Neural-network predictions (not calculations).

Q: What does ML-r2SCAN+rVV10 with HSE06 band edges give for cubic BaSe(100) deposited on cubic Ge(111), lattice match 2?
A: The valence offset (film less substrate) is -2.0 eV.

Q: What does ML-r2SCAN+rVV10 with HSE06 band edges give for monoclinic BiO2(100) deposited on orthorhombic perovskite KNbO3(100)?
A: The valence offset (film less substrate) is 0.4 eV.

Task: estimate the ML-r2SCAN+rVV10 with HSE06 band edges result for Fd-3m CoCr2O4(111) on P-4m2 Ga2AsP(100) [zincblende (110)].
Answer: valence offset (film less substrate) -1.3 eV

Task: estimate the ML-r2SCAN+rVV10 with HSE06 band edges result for P-43m Cu3TaS4(100) on R-3c Ga2O3(01-12).
Answer: valence offset (film less substrate) 2.0 eV

Task: estimate the ML-r2SCAN+rVV10 with HSE06 band edges result for rhombohedral GeTe(11-20) deposited on orthorhombic LaOS(110), lattice match 2.
Answer: valence offset (film less substrate) 0.2 eV

Q: What does ML-r2SCAN+rVV10 with HSE06 band edges give for cubic RuGe(110) deposited on cubic BeSe(110)?
A: The valence offset (film less substrate) is 1.4 eV.

Task: estimate the ML-r2SCAN+rVV10 with HSE06 band edges result for α-Li2O(111) deposited on orthorhombic BaPdS2(010).
Answer: valence offset (film less substrate) -1.2 eV

Task: estimate the ML-r2SCAN+rVV10 with HSE06 band edges result for cubic BaS(100) deposited on trirutile MgSb2O6(100).
Answer: valence offset (film less substrate) 2.4 eV

Task: estimate the ML-r2SCAN+rVV10 with HSE06 band edges result for hexagonal KSnAs(10-10) deposited on hexagonal AlN(11-20), lattice match 2.
Answer: valence offset (film less substrate) 3.4 eV

Task: estimate the ML-r2SCAN+rVV10 with HSE06 band edges result for trigonal CaZn2P2(0001) deposited on cubic AlAs(110).
Answer: valence offset (film less substrate) 0.4 eV

Task: estimate the ML-r2SCAN+rVV10 with HSE06 band edges result for tetragonal NbO2(100) deposited on cubic SrF2(110).
Answer: valence offset (film less substrate) 5.4 eV

Task: estimate the ML-r2SCAN+rVV10 with HSE06 band edges result for cubic CsAu(100) deposited on C-type Lu2O3(110).
Answer: valence offset (film less substrate) 1.6 eV